Neural-network predictions for known or invented materials.

With ML-DFT (r2SCAN), we obtain for thallium metaphosphate (TlPO3) in P21/c, No. 14 (remark: without LO-TO splitting) a highest-frequency Γ mode without LO–TO splitting of 1212 cm-1.